Formula; Symmetry; Case; Theory; ΔE_f [eV]
monoclinic Mg3Cr2TeO12; P2/c; neutral Vac_O defect, O-rich conditions; ML-HSE; 1.44
rhombohedral InSnSe3; R-3; neutral Vac_Se defect, Se-rich conditions; ML-HSE06+D3; 1.63